ML estimates for materials that may not exist:

ML-DFT-r2SCAN run on Sc₂TiCu₂Au₂Al (space group P4̄m2) finished: lowest plasma frequency = 3.13 eV
ML-DFT-r2SCAN run on ScNiAs₂ (scandium nickel arsenide) (space group R3̄) finished: lowest plasma frequency = 2.98 eV
ML-DFT-r2SCAN run on Ca₃MnGa₃Ge₂ (calcium manganese gallium germanide) (space group P6̄2m) finished: lowest plasma frequency = 2.22 eV
ML-DFT-r2SCAN run on Zn8FeCo3Pd36 (space group P-62m) finished: lowest plasma frequency = 3.65 eV
ML-DFT-r2SCAN run on Fe₃Ir₄ intermetallic (space group R3̄m) finished: lowest plasma frequency = 2.83 eV
ML-DFT-r2SCAN run on YIrAl₄ intermetallic (space group Cmcm) finished: lowest plasma frequency = 2.91 eV
ML-r2SCAN+rVV10 run on Ca₂Sc₃Sn₃ intermetallic (space group P6₃/mcm) finished: lowest plasma frequency = 1.06 eV
ML-DFT-r2SCAN run on Ni₂Ir₂Cu₃ intermetallic (space group C2/m) finished: lowest plasma frequency = 3.00 eV
ML-DFT-r2SCAN run on La₂RhSi₃ (lanthanum rhodium silicide) (space group P6/mmm) finished: lowest plasma frequency = 2.42 eV
ML-DFT-r2SCAN run on Fe₂Pd₈Sn intermetallic (space group C2/m) finished: lowest plasma frequency = 3.91 eV
ML-DFT-r2SCAN run on Y₂RhAl intermetallic (space group Amm2) finished: lowest plasma frequency = 2.60 eV
ML-DFT-r2SCAN run on Cr2CoPd (space group I4/mmm) finished: lowest plasma frequency = 3.08 eV